P42/mnm MgF2(101) on P-3m1 Pr2O3(0001) was studied in ML-r²SCAN+rVV10 with HSE06 band edges (remark: 4f levels left out), where its valence band step from Pr$_2$O$_3$ to MgF$_2$ equals -3.3 eV. P4/nmm LaCuOS(101) on F-43m GaAs(110) was studied in ML-r²SCAN+rVV10 with HSE06 band edges, where its valence band step from GaAs to LaCuOS equals -0.4 eV. Within ML-r²SCAN+rVV10 with HSE06 band edges, rhombohedral RbHoSe$_2$(10$\bar{1}$4)/orthorhombic Ca$_2$SnO$_4$(010) (remark: 4f levels left out) is found to have a valence band step from Ca$_2$SnO$_4$ to RbHoSe$_2$ of 2.2 eV. Cmcm CaPtO3(001) on R-3m NaInSe2(11-20) was studied in ML-r²SCAN+rVV10 with HSE06 band edges, where its valence band step from NaInSe$_2$ to CaPtO$_3$ equals -0.3 eV. wolframite-type InNbO$_4$(110)/cubic PbS(111) was studied in ML-r²SCAN+rVV10 with HSE06 band edges, where its valence band step from PbS to InNbO$_4$ equals -3.7 eV. Within ML-r²SCAN+rVV10 with HSE06 band edges, Pbcn BiVO4(010) on I4mm BaSrTi2O6(100) [perovskite (110)] is found to have a valence band step from BaSrTi$_2$O$_6$ to BiVO$_4$ of -0.3 eV. Within ML-r²SCAN+rVV10 with HSE06 band edges, orthorhombic ScAlN$_2$(010) [wurtzite (10-10)]/kesterite-type Cu$_2$ZnSnS$_4$(100) is found to have a valence band step from Cu$_2$ZnSnS$_4$ to ScAlN$_2$ of -1.2 eV. pyrochlore Gd$_2$Ti$_2$O$_7$(110)/cubic NaBr(100), lattice match 2 was studied in ML-r²SCAN+rVV10 with HSE06 band edges (remark: 4f levels left out), where its valence band step from NaBr to Gd$_2$Ti$_2$O$_7$ equals -0.5 eV. Within ML-r²SCAN+rVV10 with HSE06 band edges, orthorhombic Gd$_3$NbO$_7$(111)/tetragonal CuInS$_2$(110) (remark: 4f levels left out) is found to have a valence band step from CuInS$_2$ to Gd$_3$NbO$_7$ of -2.2 eV. Within ML-r²SCAN+rVV10 with HSE06 band edges, Pmc21 InGaN2(010) [wurtzite (10-10)] on Cmc21 BaZnF4(110) is found to have a valence band step from BaZnF$_4$ to InGaN$_2$ of 3.0 eV. high-temperature BaGeO$_3$(001)/trigonal CaO$_2$H$_2$(0001) was studied in ML-r²SCAN+rVV10 with HSE06 band edges, where its valence band step from CaO$_2$H$_2$ to BaGeO$_3$ equals -0.1 eV. Within ML-r²SCAN+rVV10 with HSE06 band edges, hexagonal GaN(10$\bar{1}$0)/B1 HoN(100) (remark: 4f levels left out) is found to have a valence band step from HoN to GaN of -1.3 eV. zinc-blende AgI(110)/tetragonal Ga$_2$AsP(100) [zincblende (110)] was studied in ML-r²SCAN+rVV10 with HSE06 band edges, where its valence band step from Ga$_2$AsP to AgI equals -0.6 eV. rhombohedral Ba$_2$NF(10$\bar{1}$4)/tetragonal Ga$_2$AsP(001) [zincblende (100)] was studied in ML-r²SCAN+rVV10 with HSE06 band edges, where its valence band step from Ga$_2$AsP to Ba$_2$NF equals -0.4 eV. trigonal Tm$_2$O$_2$S(0001)/GaSe(0001) (P6$_3$/mmc) was studied in ML-r²SCAN+rVV10 with HSE06 band edges (remark: 4f levels left out), where its valence band step from GaSe to Tm$_2$O$_2$S equals -0.2 eV. Within ML-r²SCAN+rVV10 with HSE06 band edges, cubic CsF(100)/hexagonal GaN(10$\bar{1}$0) is found to have a valence band step from GaN to CsF of -3.2 eV.